# Predictions of a model fitted to DFT for known or invented materials

When orthorhombic NaPbClF2 in Pmc2_1 is calculated with ML-HSE06 hybrid DFT, the optical dielectric constant is 3.05.